Machine-learning estimates, not calculations

The Cr-Nb pair ($\mathrm{Cr_{i}}$–$\mathrm{Nb_{Al}}$) in theta-alumina was studied in ML-HSE06 (remark: shallow levels aren't counted), where its transition level above valence band (+2/+1) equals 3.59 eV.